Estimates for ideal, clean interfaces

formula & functional & remark & result \\
\hline
Cr(110) deposited on zinc blende-structured SiC(110) & ML-predicted r²SCAN+rVV10 & this method failed its lab check & work of interfacial separation per unit area 3.85 J/m^2 \\
P63/mmc PtSb(10-11) on I4/mmm ZrAl3(001) & ML-predicted r²SCAN+rVV10 & - & interface separation energy 3.44 J/m^2 \\
Ti(0001)/NiSi2(111) junction & ML-predicted r²SCAN+rVV10 & - & interface separation energy 4 J/m^2 \\
Ti2AlN(0001)/B6P(01-12) junction & ML-predicted r²SCAN+rVV10 & this method failed a lab check: work of separation & interface separation energy 5.24 J/m^2 \\
FeSn(0001)/TiIr3(110) junction & ML-predicted r²SCAN+rVV10 & - & interface separation energy 4.63 J/m^2 \\
Im-3m Ta(100) on Pm-3m CsPbF3(100) & ML-predicted r²SCAN+rVV10 & this method failed a lab check: work of separation & interface separation energy 1.81 J/m^2 \\
Li(110)/Mg2Sn(110) junction & ML-predicted r²SCAN+rVV10 & this method failed a lab check: work of separation & interface separation energy 1.34 J/m^2 \\
I-42m Zr3GeO8(001) on P-3m1 HfSe2(0001) & ML-predicted r²SCAN+rVV10 & - & interface separation energy 0.27 J/m^2 \\
Ir(111) deposited on SnO2-terminated BaSnO3(001) & ML-predicted r²SCAN+rVV10 & this method failed a lab check: a work of adhesion's change between two substrates & work of interfacial separation per unit area 2.11 J/m^2 \\
Ag(001) deposited on C-terminated Ti3AlC(001) & ML-predicted r²SCAN+rVV10 & this method has passed no lab check, and failed one on pairs that react & work of interfacial separation per unit area 2.03 J/m^2 \\
YB4(100)/ThO2(111) junction & ML-predicted r²SCAN+rVV10 & this method failed a lab check: work of separation & interface separation energy 1.35 J/m^2 \\
ErSb(100)/HoRh(110) junction & ML-predicted r²SCAN+rVV10 & - & interface separation energy 1.76 J/m^2 \\